Estimates, from a fitted model

For each compound: ML-estimated optical dielectric constant; ML-estimated elastic modulus [GPa]; ML-estimated bulk modulus B [GPa]; ML-estimated bandgap [electron-volts]; ML-estimated melting point [kelvin]
Ga4Pr8H3Br3O27, 3.6 107 100 4.1 1376
InTe1.65Au0.25, 10 38.3 30 0.68 1012
tetragonal Sr2CuCl2S2 (I4/mmm, No. 139), 4.9 58 48 1.6 1129
InSi, 19 74 59 0.57 693
MnSb4Se7, 15 38.6 33 0.77 883
Br4Cs3Rb, 2.7 20.9 16 6.9 881
GaCs6F9, 2.2 25.5 24 8.1 910
CdSb2, 17 42.6 34 0.58 723